Calculated results with some random noise added

* 4H-SiC (#186), nearest-neighbor Be_Si–B_C pair: approximate hybrid DFT (HSE06) (remark: B_C–Be_Si(+3) can rearrange into a lower defect; B_C–Be_Si(+2) can rearrange into a lower defect; B_C–Be_Si(+2) has rearranged away from the named sites; B_C–Be_Si can rearrange into a lower defect) transition level below conduction band (+3/+2) 2.99 eV
* monoclinic HfO2 (#14), nearest-neighbor Cu_i–N_O pair: approximate hybrid DFT (HSE06) (remark: the host may rearrange around N_O–Cu_i(+6); N_O–Cu_i(+6) may not be converged; N_O–Cu_i(+5) may not be converged) transition level below conduction band (+6/+5) 4.51 eV
* 2H-WSe2, point defect Cl_Se: approximate hybrid DFT (HSE06) (remark: at or just beyond a band edge in HSE06) transition level above valence band (0/-1) 1.23 eV
* bromellite (BeO), point defect B_Be: approximate hybrid DFT (HSE06) transition level above valence band (+1/-1) 7.52 eV
* monoclinic ZrO2 (#14), nearest-neighbor Sr_Zr–Mg_Zr pair: approximate hybrid DFT (HSE06) binding energy (positive if they attract) (Mg_Zr(-2) + Sr_Zr(-2) → Mg_Zr–Sr_Zr(-4)) -0.38 eV
* α-Al2O3 (R-3c), Mg on Al's site next to Zn on Al's site: approximate hybrid DFT (HSE06) transition level above valence band (0/-1) 0.71 eV
* wurtzite AlN (#186), nearest-neighbor N_i–Y_Al pair: approximate hybrid DFT (HSE06) transition level above valence band (+2/+1) 0.56 eV
* monoclinic ordered Hf0.5Zr0.5O2 (#7), nearest-neighbor Si_Hf–Mg_Hf pair, atomically ordered alloy: approximate hybrid DFT (HSE06) (remark: the host may rearrange around Mg_Hf–Si_Hf(0)) binding energy (positive if they attract) (Mg_Hf(-1) + Si_Hf(+1) → Mg_Hf–Si_Hf(0)) 1.61 eV
* c-In2O3, nearest-neighbor H_i–C_O pair: approximate hybrid DFT (HSE06) binding energy (positive if they attract) (between neutral defects) 0.79 eV
* quartz (SiO2) (#154), nearest-neighbor P_Si–C_Si pair: approximate hybrid DFT (HSE06) (remark: the host may rearrange around C_Si–P_Si(-1); some electrons of C_Si(-2) may be the host's own; the host may rearrange around C_Si(-2)) binding energy (positive if they attract) (Fermi level at the conduction band's bottom) 1.21 eV
* zinc-blende GaP, C interstitial migration, neutral: approximate DFT (r2SCAN) migration barrier (in all three dimensions) 0.75 eV
* CuAu-I ordered InGaAs2 (P-4m2), Si on Ga's site next to interstitial H, an ordered alloy: approximate hybrid DFT (HSE06) binding energy (positive if they attract) (between neutral defects) -0.02 eV
* rutile GeO2, F interstitial migration, +1 charge state: approximate hybrid DFT (HSE06) migration barrier (along [1 -1 0]) 1.83 eV
* sphalerite-type CdTe, nearest-neighbor v_Cd–In_Cd pair: approximate hybrid DFT (HSE06) binding energy (positive if they attract) (between neutral defects) 1.35 eV
* α-GaN, nearest-neighbor Mg_Ga–Be_Ga pair: approximate hybrid DFT (HSE06) binding energy (positive if they attract) (Be_Ga(-1) + Mg_Ga(-1) → Be_Ga–Mg_Ga(-2)) -1.28 eV
* hexagonal BN, Ru interstitial migration, +1 charge state, unpaired electrons: 1: approximate hybrid DFT (HSE06) (remark: If the spin changes on the way, to 3 unpaired electrons, the barrier in r2SCAN could be as low as 1.15 eV; If the spin changes on the way, to 3 unpaired electrons, the barrier in HSE06 could be as low as 1.23 eV) migration barrier (within the (0 0 1) plane) 1.66 eV
* Si-I, nearest-neighbor O_i–Au_Si pair: approximate hybrid DFT (HSE06) binding energy (positive if they attract) (Au_Si(+1) + O_i(0) → Au_Si–O_i(+1)) 0.59 eV
* cubic GaAs, nearest-neighbor O_As–In_Ga pair: approximate hybrid DFT (HSE06) binding energy (positive if they attract) (In_Ga(0) + O_As(+1) → In_Ga–O_As(+1)) 0.51 eV
* ZrSiO4 (I41/amd), vacancy of Zr next to interstitial H: approximate hybrid DFT (HSE06) (remark: the host may rearrange around v_Zr–H_i(+1); the host may rearrange around v_Zr(0)) binding energy (positive if they attract) (v_Zr(0) + H_i(+1) → v_Zr–H_i(+1)) 1.92 eV
* β-Si3N4 (P63/m), C on Si's site next to P on Si's site: approximate hybrid DFT (HSE06) binding energy (positive if they attract) (between neutral defects) 2.01 eV
* zinc-blende AlAs (F-43m), vacancy of As next to interstitial H: approximate hybrid DFT (HSE06) binding energy (positive if they attract) (v_As(+1) + H_i(-1) → v_As–H_i(0)) 1.88 eV
* hexagonal La2O3 (P-3m1), Ge on La's site next to a vacancy of La: approximate hybrid DFT (HSE06) (remark: the host may rearrange around Ge_La–v_La(-4); Ge_La–v_La(-4) may not be converged; some electrons of Ge_La–v_La(-6) may be the host's own; Ge_La–v_La(-6) may not be converged; Ge_La–v_La can rearrange into a lower defect; the host may rearrange around Ge_La–v_La(-6)) transition level above valence band (-4/-6) 4.97 eV
* cubic Y2O3 (Ia-3), Si on Y's site next to Si on Y's site: approximate hybrid DFT (HSE06) transition level above valence band (+3/+2) 0.65 eV
* zinc-blende ZnSe, v_Se-mediated N_Se diffusion, +1 charge state: approximate DFT (r2SCAN) migration barrier (in all three dimensions) 2.55 eV